# Estimates from a network trained on simulations

| Formula | Theory | Valence offset (film less substrate) [eV] |
|---|---|---|
| ZnTe (111)B [F-43m]/WS2 (0001) [P63/mmc] | ML-r²SCAN+rVV10 with HSE06 band edges | 0.84 |
| Si (110) [Fd-3m]/SrHCl (001) [P4/nmm] | ML-r²SCAN+rVV10 with HSE06 band edges | 1.81 |
| Ba2BiSbO6 (01-12) [R-3]/Ba2SnO4 (001) [I4/mmm] | ML-r²SCAN+rVV10 with HSE06 band edges | 1.38 |
| P-4m2 InGaSb2(100) [zincblende (110)] on C2/m As2Te3(001) | ML-r²SCAN+rVV10 with HSE06 band edges | 0.37 |